Machine-learning estimates, not calculations

HfZrO4 (Pc), Mn in interstitial configuration with charge 0, ordered ferroelectric | ML-predicted r2SCAN | rate-limiting migration barrier 1.86 eV
α-Al2O3, Li on Al's site next to Zr on Al's site | ML-HSE06 | binding energy of the -1 complex 1.32 eV
wurtzite ZnO, Mg on Zn's site next to Re on Zn's site | surrogate HSE06 | energy lowering upon pairing, Mg_Zn(0) + Re_Zn(+3) → Mg_Zn–Re_Zn(+3) -0.07 eV
zinc-blende CdTe, Si_Te–V_Te complex carrying total charge 0 | ML-predicted r2SCAN | diffusion barrier 1.32 eV
4H-SiC (P63mc), vacancy left by a missing Si atom in the first coordination shell of the In_C substitutional defect | ML-estimated HSE06 | neutral-state association energy 4.87 eV
bixbyite In2O3, nearest-neighbor pair of an extra, interstitial chromium atom and substitutional chlorine on the oxygen sublattice | ML-HSE06 | defect-pair binding energy for Cl_O(+1) + Cr_i(+3) → Cl_O–Cr_i(+4) -1.24 eV
bulk 2H-MoS2, N on S's site next to interstitial K | ML-HSE06 | E_B (neutral) 1.87 eV
sinoite (Si2N2O), Al_Si-Ca_Si pair | surrogate HSE06 | complex binding energy, Al_Si(0) + Ca_Si(+1) → Al_Si–Ca_Si(+1) 1.07 eV
monoclinic HfO2, Na on Hf's site next to P on Hf's site | ML-estimated HSE06 (remark: shallow levels aren't counted) | transition level above valence band (0/-2) 1.58 eV
hexagonal BN, N-on-B substitution paired with F occupying one N site at nearest-neighbour distance | ML-estimated HSE06 | energy lowering upon pairing, F_N(-1) + N_B(-1) → F_N–N_B(-2) 3.79 eV
2H-AlN, 1NN complex of substitutional Ta on the Al site with Mn on the Al sublattice | ML-predicted HSE06 (remark: shallow levels aren't counted) | transition level above valence band (+3/+2) 0.25 eV
hexagonal lanthanum oxide, vanadium diffusing interstitially, +1 charge state | ML-r2SCAN meta-GGA | migration barrier 1.3 eV
zinc-blende InP, Be replacing an In atom next to Ga in place of one P atom | surrogate HSE06 (remark: shallow levels aren't counted) | ε(-1/-2) referenced to the valence band edge 1.29 eV
rutile SnO2, C_O-V_Sn pair | ML-estimated HSE06 (remark: shallow levels aren't counted) | 0/-1 thermodynamic level (from VBM) 2.71 eV
tetragonal SrTiO3 (I4/mcm), Na_Sr-S_O pair | estimated HSE06 | stabilization energy of the pair in Na_Sr(-1) + S_O(+6) → Na_Sr–S_O(+5) 0.78 eV
rutile GeO2, Sn on Ge's site next to interstitial Fe | ML-HSE06 | binding energy at E_F = the valence band's top -0.04 eV
bulk 2H-WS2, V_W defect immediately neighbouring a single Cu interstitial | ML-predicted HSE06 (remark: shallow levels aren't counted) | 0/-1 level relative to the VBM 0.32 eV
diamond, nearest-neighbour configuration of N at an interstitial site and a single C vacancy | ML-HSE06 | defect-pair binding energy for v_C(0) + N_i(0) → v_C–N_i(0) 6.55 eV
HfSiO4 (I41/amd), Mg_Hf-Si_Hf pair | surrogate HSE06 (remark: shallow levels aren't counted) | +2/+1 charge-state transition energy above the VBM 0.31 eV
germanium, interstitial Ta with charge +2 | ML-r2SCAN | migration barrier 1.66 eV
TaN (P-6m2), vacancy-mediated Mo diffusion, WC-type, on N's site, paired with a vacancy of N | ML-estimated r2SCAN | hopping barrier for long-range diffusion 4.85 eV
ZrSiO4 (I41/amd), substitutional Fe on the Zr site next to O on the Si sublattice | ML-predicted HSE06 (remark: shallow levels aren't counted) | transition level below conduction band (+1/0) 5.12 eV
wurtzite GaN (P63mc), Fe at a Ga site paired with Mn replacing a Ga atom | estimated HSE06 (remark: shallow levels aren't counted) | (0/-1) level measured from the valence band maximum 1.59 eV
2H-WSe2 (P63/mmc), Si on Se's site next to interstitial Mn | ML-estimated HSE06 (remark: shallow levels aren't counted) | energy of the +1/0 transition above the valence band top 1.16 eV
β-Si3N4 (P63/m), complex of one Zr atom in place of a host Si atom and Ti at a site normally held by Si at nearest-neighbour separation | surrogate HSE06 | equilibrium binding energy at the valence band's top 0.09 eV
wurtzite BeO (P63mc), In on Be's site next to Mo on Be's site | ML-HSE06 | binding energy (positive if they attract) (In_Be(-1) + Mo_Be(-2) → In_Be–Mo_Be(-3)) 0.63 eV
zinc-blende ZnS (F-43m), H interstitial immediately neighbouring substitutional Cd on the Zn site | surrogate HSE06 (remark: shallow levels aren't counted) | thermodynamic charge transition level (+1/-1) from the valence band 2.24 eV
fcc Rh, Rh-site Ag with an adjacent Rh vacancy | ML-predicted r2SCAN | migration barrier 1.85 eV
α-quartz SiO2, C on Si's site next to Ca on Si's site | ML-estimated HSE06 | binding energy evaluated at mid-gap 1.13 eV
BAs, N in interstitial configuration, q = 0, zinc-blende | surrogate r2SCAN | migration energy 1.5 eV
monoclinic ZrO2 (P21/c), nearest-neighbour pair of Mg on the Zr sublattice and interstitial Ni | ML-HSE06 | binding energy of the complex formed via Mg_Zr(0) + Ni_i(+2) → Mg_Zr–Ni_i(+2) 0.98 eV
YOF, vacancy-assisted Sb on Y sites (with V_Y) in the -1 charge state, rhombohedral | ML-estimated r2SCAN | migration energy 3.43 eV